Formula  Space group  Case  Theory  ΔEf [eV]
B1 Ca6 H3 K2 Mn8 O45 Si15  #1  neutral Si vacancy, silicon chemical potential at its upper limit  ML-r2SCAN+U  2.42